# Neural-network predictions for possibly hypothetical materials

## Ti7C6N (R-3), (10-11) slab
ML-r2SCAN results
surface energy per unit area: 3.14 J m⁻²